Estimates, from a fitted model

For each compound: ML-estimated Debye temperature Θ_D [K]; ML-estimated formation enthalpy per atom [eV/atom]; ML-estimated volume per atom [Å³]; ML-estimated rigidity modulus [GPa]; ML-estimated coefficient of thermal conductivity [W/(m K)]
Fe₀.₇₅Os₀.₂₅Sb₂, 338 -0.08 20.6 76 4.16
ErMgCo₄, 317 -0.21 14.55 45.1 16.3
Re₀.₅Mo₀.₅, 378 0.01 15.05 128 38.8
Fe₂Mo₂O₇, 402 -1.82 12.39 43.1 3.29
SrSn₂Sb₁₀Pd₄, 208 -0.41 24.8 29.7 5.8
BaFe3 (R-3m), 214 0.14 20.1 23.0 6.7
Sr₀.₄Hf₀.₆Se₀.₃₄Te₀.₆₆, 237 -1.38 26.1 38.9 1.21
Sr₅Ge₈, 265 -0.57 26.0 28.2 6.8